# Estimates from a network trained on simulations for materials that may not exist (not first-principles results)

ML-r2SCAN+rVV10 run on Na3Ca2USe6 [C2/m], at 300 K finished: isotope-pure lattice thermal conductivity (LTC) = 2.6 W/m·K
ML-hybrid DFT (HSE06) run on Ag2 O4 Zn1 [Fd-3m, No. 227] finished: estimated energy band gap = 1.0 eV
ML-hybrid DFT (HSE06) run on Ag3 Br4 Na1 [Imma, No. 74] finished: estimated energy band gap = 2.4 eV
ML-r2SCAN+rVV10 run on tetragonal Si3Ge(112) [diamond structure (110)] on top of tetragonal BaSrTi2O6(100) [perovskite (110)] (remark: this method failed a lab check) finished: ideal work of separation (W_sep) = 1.8 J m⁻²